Output of a DFT surrogate for real and hypothetical materials

Calculations on a-Nd0.6Hf0.4O2/GaN with ML-r²SCAN with hybrid band edges (remark: a learned potential made the glass; this method failed a lab check; 4f levels left out) yield a conduction-edge offset (Nd0.6Hf0.4O2 minus GaN) of 1.77 eV.
Calculations on a-Si0.9Nb0.1O2.05/monolayer MoS2 with ML-r²SCAN with hybrid band edges (remark: a learned potential made the glass; this method failed a lab check) yield a conduction-edge offset (Si0.9Nb0.1O2.05 minus MoS2) of 2.27 eV.
Calculations on a-Hf0.9B0.1O1.95/monolayer WSe2 with ML-r²SCAN with hybrid band edges (remark: a learned potential made the glass; this method failed a lab check) yield a conduction-edge offset (Hf0.9B0.1O1.95 minus WSe2) of 1.53 eV.
Calculations on a-Ca0.9B0.1O1.05/monolayer WSe2 with ML-r²SCAN with hybrid band edges (remark: a learned potential made the glass; this method failed a lab check) yield a conduction-edge offset (Ca0.9B0.1O1.05 minus WSe2) of 2.66 eV.
Calculations on a-Ba0.9Al0.1O1.05/GaN with ML-r²SCAN with hybrid band edges (remark: a learned potential made the glass; this method failed a lab check) yield a conduction-edge offset (Ba0.9Al0.1O1.05 minus GaN) of 0.92 eV.
Calculations on a-Al2O3/InGaP2 with ML-r²SCAN with hybrid band edges (remark: a learned potential made the glass; this method failed a lab check) yield a conduction-edge offset (Al2O3 minus InGaP2) of 2.26 eV.
With ML-r²SCAN with hybrid band edges, we obtain for a-Si0.6Ge0.4O2/monolayer WS2 (remark: a learned potential made the glass; this method failed a lab check) a conduction-edge offset (Si0.6Ge0.4O2 minus WS2) of 1.72 eV.
Calculations on amorphous Sc0.9Tb0.1O1.5 on Si with ML-r²SCAN with hybrid band edges (remark: a learned potential made the glass; this method failed a lab check; 4f levels left out) yield a conduction-edge offset (Sc0.9Tb0.1O1.5 minus Si) of 1.58 eV.
Calculations on a-P0.5Ti0.5O1.37N0.59/GaN with ML-r²SCAN with hybrid band edges (remark: a learned potential made the glass; this method failed a lab check) yield a conduction-edge offset (P0.5Ti0.5O1.37N0.59 minus GaN) of 1.20 eV.
With ML-r²SCAN with hybrid band edges, we obtain for a-Ta0.6La0.4O2.1/Ga2AsP (remark: a learned potential made the glass; this method failed a lab check) a conduction-edge offset (Ta0.6La0.4O2.1 minus Ga2AsP) of 1.29 eV.
With ML-r²SCAN with hybrid band edges, we obtain for a-La0.7Mg0.3O1.35/4H-SiC (remark: a learned potential made the glass; this method failed a lab check) a conduction-edge offset (La0.7Mg0.3O1.35 minus 4H-SiC) of 0.18 eV.
With ML-r²SCAN with hybrid band edges, we obtain for a-Ho0.6V0.4O1.9/monolayer WSe2 (remark: a learned potential made the glass; this method failed a lab check; 4f levels left out) a conduction-edge offset (Ho0.6V0.4O1.9 minus WSe2) of 0.94 eV.